Machine-learning estimates, not calculations

La2O3 (P-3m1), Te migration by the interstitial mechanism, hexagonal, charge +4 by estimated r2SCAN → kinetic barrier to long-range diffusion 1.76 eV
CuAu-I ordered InGaAs2 (P-4m2), nearest-neighbor pair of a vacant Ga site and Y at an In site, an ordered alloy by ML-estimated HSE06 (remark: shallow levels aren't counted) → -1/-2 charge-state transition energy above the VBM 0.34 eV